Predictions of a model fitted to DFT for known or invented materials

Calculations on Sr2Li2AmSc2Cl16 (space group P4/nmm) with ML-r²SCAN+rVV10 yield a predicted band gap of 0.51 eV.